Estimated by a model fitted to DFT

| formula | case | functional | energy released by the reaction Ba_Ga(-1) + Ta_Ga(+1) → Ba_Ga–Ta_Ga(0) [eV] |
|---|---|---|---|
| β-Ga2O3 | complex of Ba replacing a Ga atom and Ta substituting for Ga | estimated HSE06 | 0.51 |